Estimated by a model fitted to DFT

Calculations on Fd-3m LaRh2(111) on R-3m PdCoO2(0001) with surrogate r²SCAN+rVV10 yield a work of separation of 4.2 J/m². Calculations on a P-3m1 BaMg2Sb2(10-11)/Cmc2_1 Si2N2O(010) stack with surrogate r²SCAN+rVV10 yield a work of separation of 1.7 J/m². With surrogate r²SCAN+rVV10, we obtain for a P-6m2 NbN(10-12)/F-43m ZnSe(100) stack (remark: this method failed a lab check: work of separation) a work of separation of 2.4 J/m². With surrogate r²SCAN+rVV10, we obtain for a Fm-3m Co(111)/F-43m BN(111)B stack (remark: this method failed a lab check: work of separation) a work of separation of 3.1 J/m². Calculations on P4132 Nb3Al2C(100) on Cmmm Ta5B6(010) with surrogate r²SCAN+rVV10 yield a work of separation of 4.9 J/m². Calculations on a Cmcm TaB(001)/Fm-3m Co(111) stack with surrogate r²SCAN+rVV10 yield a work of separation of 4.3 J/m². Calculations on a R-3m Ti8C5(01-12)/Fm-3m NbN(100) stack with surrogate r²SCAN+rVV10 yield a work of separation of 4.5 J/m². Calculations on a Cmcm ScGe(010)/Pm-3n Nb3Ge(111) stack with surrogate r²SCAN+rVV10 yield a work of separation of 2.8 J/m². With surrogate r²SCAN+rVV10, we obtain for a Fm-3m NbN(100)/Fd-3m TiW(100) [bcc (100)] stack a work of separation of 5.5 J/m². With surrogate r²SCAN+rVV10, we obtain for Cmcm HfTe5(010) on Pnnm Bi2O2S(021) (remark: this method failed a lab check: work of separation) a work of separation of 0.4 J/m². With surrogate r²SCAN+rVV10, we obtain for a P6_3/mmc Be(0001)/R-3m RbYS2(10-14) stack (remark: this method failed a lab check: work of separation) a work of separation of 0.6 J/m². Calculations on a Fm-3m HfN(100)/Pbca HfO2(001) stack with surrogate r²SCAN+rVV10 (remark: this method failed a lab check: work of separation) yield a work of separation of 2.1 J/m².